Formula	Symmetry	Theory	Energy separation between the two highest valence bands [eV]
distrontium silicide	Fm3̄m, No. 225	ML-r²SCAN	0.00